compound & method & electron barrier [eV] \\
\hline
K(110) in contact with SiO$_2$(101) (α-cristobalite type) & ML-r²SCAN+rVV10 with HSE06 band edges & 1.8 \\
Al$_3$Sc(111) in contact with HfO$_2$(100) (polar orthorhombic hafnia type) & ML-r²SCAN+rVV10 with HSE06 band edges & 1.6 \\
Ir(001) in contact with fluorite-structured BaF$_2$(111) & ML-r²SCAN+rVV10 with HSE06 band edges & 4.2 \\
Ta(110) in contact with Ga$_2$O$_3$(100) (β-gallia type) & ML-r²SCAN+rVV10 with HSE06 band edges & 0.2 \\